Machine-learning estimates, not calculations

silicon, Ta interstitial migration, doubly positive | ML-r2SCAN | migration barrier: 2.37 eV
4H-SiC (P63mc), Pd on Si's site next to Pt on Si's site | ML-HSE06 (remark: shallow levels aren't counted) | ε(2-/3-) − Ev: 2.84 eV